# Estimates from a network trained on simulations for materials that may not exist (not calculations)

ML-r²SCAN predicts that neutral V_In in Gd3TaIn6O16 in No. 30 (indium-rich environment) has a net moment change of 1.03 μB.